BaAu₈Al₄ (I4/mmm, no. 139) by ML-r2SCAN → interband ε2 (5 eV) 5.22